Estimates for ideal, clean interfaces

La₂BiO₂(101)/TiSi₂(111) (Fddd) interface
functional: surrogate r2SCAN+rVV10
work of separation: 1.23 J/m²